ML-r2SCAN gives Ti2Al5Ni3Ge3 in P-4m2 a predicted band gap with spin-orbit coupling of 0.0 eV. ML-HSE06 predicts that Tb4La6Te15 in C2/m (remark: 4f levels left out) has a predicted band gap with spin-orbit coupling of 0.9 eV. ML-r2SCAN gives YSc3Cu2 in Pmc21 a predicted band gap with spin-orbit coupling of 0.0 eV. ML-r2SCAN+U predicts that tetragonal SrCuO2 in P4_2/mmc, No. 131 has a predicted band gap with spin-orbit coupling of 1.1 eV. ML-r2SCAN predicts that Cu4InSi in F-43m has a predicted band gap with spin-orbit coupling of 0.0 eV. ML-HSE06 gives rhombohedral Cr15Ta16MoO88 in R3m, No. 160 a predicted band gap with spin-orbit coupling of 3.2 eV. ML-HSE06 predicts that monoclinic Ba2Ra4Mg3Cl6O6 in P2_1/c, No. 14 has a predicted band gap with spin-orbit coupling of 5.0 eV. ML-r2SCAN+rVV10 gives Na3Sr2YbBi3 in Amm2 a predicted band gap with spin-orbit coupling of 0.0 eV. ML-HSE06 predicts that PdOF2 in P-1 has a predicted band gap with spin-orbit coupling of 2.2 eV. ML-HSE06 predicts that Hg3SnO2F6 in P-3m1 has a predicted band gap with spin-orbit coupling of 3.3 eV. ML-HSE06 gives rhombohedral CdAl4As4S in R3m, No. 160 a predicted band gap with spin-orbit coupling of 2.2 eV. ML-r2SCAN predicts that orthorhombic Y3RhIr2Te2Sn in Amm2, No. 38 has a predicted band gap with spin-orbit coupling of 0.0 eV. ML-HSE06 gives Nb4Tc2O17 in P321 a predicted band gap with spin-orbit coupling of 2.9 eV. ML-r2SCAN predicts that Y5Sc5Te2Pd2Pt2 in I4/mcm has a predicted band gap with spin-orbit coupling of 0.0 eV. ML-HSE06 gives FrRb2Au3P2 in R-3m a predicted band gap with spin-orbit coupling of 1.7 eV. ML-r2SCAN gives Mg8Ir2Zn in C2/m a predicted band gap with spin-orbit coupling of 0.0 eV.